Estimates, from a fitted model

Columns: ML-estimated energy gap [eV]; ML-estimated Debye temperature [K]
RuAsS0.8O0.2, 1.1, 470
hexagonal Ba3Cl2Ge3S9Sn (P63), 2.7, 220
Fe1.48Ho1.52O4, 1.8, 410
Tm0.8Er1.2S3, 2.4, 270
K2Al0.04Ga1.96B2O7, 4.7, 380
CsS6SeSmZn5, 2.7, 260
ClH2O5PrS, 6.4, 320
Ag0.2Li1.8SrSnS4, 2.7, 290
mercury manganese oxide (Hg0.81Mn0.19O), 1.9, 170
Eu2OS6Si2Zn, 2.6, 290
rubidium lithium titanium fluoride (RbLiTiF6), 5.8, 320
C0.2O0.8, 5.3, 240
calcium magnesium osmium oxide (Ca2MgOsO6), 0.72, 500
rubidium gallium sodium selenide (RbGa2NaSe4), 2.7, 190
C0.9Si0.1, 4.4, 1800
cesium vanadium silver selenide (Cs2VAgSe4), 1.4, 130
KDy2CuS4, 2.0, 280
AgBr2IK2, 3.4, 140
sodium rhenium oxide (Na3ReO4), 1.0, 390
strontium mercury zirconium telluride (SrHgZrTe4), 0.9, 150
S2TeTm2, 2.3, 220
Cl6H8HgO2, 4.5, 170
TlCr(PSe3)2, 1.0, 170
magnesium manganese oxide (Mg0.2Mn0.8O), 3.7, 570